Surrogate-model predictions

Calculations on diffusion of the Zn_{C}-V_{C} complex in 3C-SiC (space group F-43m) (charge state -4) with ML-estimated HSE06 hybrid DFT yield a migration barrier of 4.84 eV.